Properties predicted by machine learning for known or invented materials (not calculations)

NaLi3Hg2O4 (C222) was studied in ML-r²SCAN, where its estimated E$_{g}$ equals 2.53 eV. amorphous Ga36Se64 was studied in ML-r2SCAN+D3 (remark: a learned potential made the glass), where its ΔE$_{form}$ equals -0.54 eV atom⁻¹. Zr3S2 (I4/mmm) was studied in ML-r2SCAN+rVV10, where its bulk modulus B$_{0}$ equals 99 GPa. RbKO (R$\bar{3}$m, no. 166) was studied in ML-r²SCAN, where its Tr(κ$_{L}$)/3 of the isotopically pure material at 300 K (BTE, r2SCAN functional) equals 1.75 W/m·K. The (0001) surface of Pt6PdSb4 (P-6m2) was studied in ML-RPBE, where its RPBE-calculated adsorption energy E$_{ads}$ for CO equals -1.09 eV. amorphous SiO$_{2}$/HfO$_{2}$ with a dipole layer of In oxide (10.9×10¹⁴ cations/cm²) was studied in ML-r²SCAN (remark: a learned potential made the glass; this method failed a lab check; the HfO2 is largely crystalline), where its ΔVt equals -0.168 V. Within ML-r²SCAN, Rb$_{3}$SrMg$_{2}$F$_{9}$ (P$\bar{3}$m1, no. 164) is found to have a m$_{e}$* of 0.51 mₑ. Within ML-r²SCAN, Nb$_{4}$Co$_{3}$Al$_{16}$ (P4/mmm, no. 123) is found to have an estimated E$_{g}$ of 0.00 eV. monoclinic Lu$_{2}$SiO$_{5}$(11$\bar{1}$)/orthorhombic SrBi$_{2}$Ta$_{2}$O$_{9}$(100) was studied in ML-r2SCAN+rVV10 with HSE06 band edges, where its VBO (Lu$_{2}$SiO$_{5}$ relative to SrBi$_{2}$Ta$_{2}$O$_{9}$) equals -0.03 eV. Ni$_{16}$Pt$_{5}$Rh$_{15}$ (P$\bar{3}$m1, no. 164) was studied in ML-HSE06, where its estimated E$_{g}$ equals 0.00 eV. Within ML-r²SCAN, Ra$_{2}$CuGe$_{2}$OS$_{6}$ (P2$_{1}$/c, no. 14) is found to have an α$_{V}$/3 at 300 K of 13.9 10⁻⁶/K. Within ML-r²SCAN, KTaMoO$_{6}$ (Ima2, no. 46) is found to have a bulk modulus B$_{0}$ of 92 GPa.